Approximate values from a learned model for real and hypothetical materials (not calculations).

At the ML-DFT (r2SCAN) level, YCu5/H-terminated diamond(111) shows an interfacial energy of 0.26 J/m^2.
At the ML-DFT (r2SCAN) level, TiPtCu2 in I4/mmm shows an electrical resistivity at 300 K of 21.4 μΩ·cm.
At the ML-r2SCAN with HSE06 band edges level, the point defect Ca_i in BaCaSn in Pnma (remark: further charges may be stable) shows an ε(0/+1) − E_v of 0.55 eV.
According to ML-r2SCAN+rVV10, a dilute Se solute in C in P63/mmc has a ΔH_sol (elemental solute reference) of 6.04 eV.